Estimates for ideal, clean interfaces

Calculations on tetragonal InGaSb₂ (112) [zincblende (110)] on a half-Heusler HoNiSb (110) substrate with ML-estimated r²SCAN+rVV10 yield an ideal work of separation of 1.72 J m⁻². With ML-estimated r²SCAN+rVV10, we obtain for ruthenium (0001) on molybdenum monocarbide (101̄1) (remark: this method has passed no lab check, and failed one on pairs that react) an ideal work of separation of 4.66 J m⁻². With ML-estimated r²SCAN+rVV10, we obtain for cubic scandium monoselenide (100) on a hexagonal scandium diboride (0001) substrate an ideal work of separation of 3.32 J m⁻². With ML-estimated r²SCAN+rVV10, we obtain for NaCl-type lithium iodide (100) on a monoclinic Ag₂SiS₃ (001) substrate an ideal work of separation of 0.27 J m⁻². Calculations on hexagonal cobalt (0001) on a palmierite-type barium orthovanadate (0001) substrate with ML-estimated r²SCAN+rVV10 (remark: this method failed a lab check: work of separation) yield an ideal work of separation of 0.43 J m⁻². With ML-estimated r²SCAN+rVV10, we obtain for CuAu (101) on α-silicon nitride-structured silicon nitride (101̄0) (remark: this method failed its lab check) an ideal work of separation of 1.88 J m⁻². With ML-estimated r²SCAN+rVV10, we obtain for P63/mmc InSe(0001) on Pnma YF3(101) an ideal work of separation of 0.26 J m⁻². With ML-estimated r²SCAN+rVV10, we obtain for tetragonal AlInP₂ (112) [zincblende (110)] on a cubic VFeSb (110) substrate an ideal work of separation of 2.46 J m⁻². Calculations on monoclinic XeF₃ (101̄) on a tetragonal AgYTe₂ (101) substrate with ML-estimated r²SCAN+rVV10 yield an ideal work of separation of 3.08 J m⁻². Calculations on cubic scandium monosulfide (100) on an orthorhombic aluminum titanate (010) substrate with ML-estimated r²SCAN+rVV10 (remark: this method failed a lab check: work of separation) yield an ideal work of separation of 1.17 J m⁻². With ML-estimated r²SCAN+rVV10, we obtain for P4132 Nb3Al2C(100) on P4/mbm Hf3Si2(100) an ideal work of separation of 4.89 J m⁻². With ML-estimated r²SCAN+rVV10, we obtain for orthorhombic AlO₂H (100) on a zircon-type tantalum borate (110) substrate an ideal work of separation of 1.04 J m⁻². With ML-estimated r²SCAN+rVV10, we obtain for hexagonal yttrium disilicide (101̄0) on a tetragonal potassium tetrafluoroaluminate (001) substrate (remark: this method failed a lab check: work of separation) an ideal work of separation of 0.14 J m⁻². With ML-estimated r²SCAN+rVV10, we obtain for cubic YPd₃ (111) on an orthorhombic Ag₃Sn (001) substrate an ideal work of separation of 2.61 J m⁻². Calculations on cubic FeNi₃ (110) on an orthorhombic molybdenum diphosphide (111) substrate with ML-estimated r²SCAN+rVV10 yield an ideal work of separation of 3.85 J m⁻². With ML-estimated r²SCAN+rVV10, we obtain for hexagonal tungsten carbide (101̄1) on a cubic iridium (111) substrate an ideal work of separation of 5.13 J m⁻².